Estimates for ideal, clean interfaces

Task: estimate the ML-predicted r²SCAN+rVV10 result for the MnAl(001) [P4/mmm]/In(101) [I4/mmm] interface.
Answer: interfacial work of separation 2.27 J/m^2

Task: estimate the ML-predicted r²SCAN+rVV10 result for the YGe3(010) [Cmcm]/CuAlSe2(110) [I-42d] interface (remark: this method failed a lab check: work of separation).
Answer: interfacial work of separation 1.4 J/m^2

Task: estimate the ML-predicted r²SCAN+rVV10 result for the TiAl(101) [P4/mmm]/Gd3GaO6(110) [Cmc2_1] interface (remark: this method failed a lab check: work of separation).
Answer: interfacial work of separation 1.56 J/m^2

Q: What does ML-predicted r²SCAN+rVV10 give for the TiSi2(010) [Fddd]/LuPd(110) [Pm-3m] interface?
A: The interfacial work of separation is 2.66 J/m^2.